Estimated by a model fitted to DFT

estimated HSE06 predicts that N on O's site next to Te on O's site in monoclinic HfO2 (space group P21/c) has a stabilization energy of the pair in N_O(-1) + Te_O(0) → N_O–Te_O(-1) of 0.28 eV. ML-estimated HSE06 gives the nearest-neighbour pair of the Si vacancy and the Ru_C substitutional defect in 4H-SiC a pair binding energy for a Fermi level at the conduction band's bottom of 4.93 eV.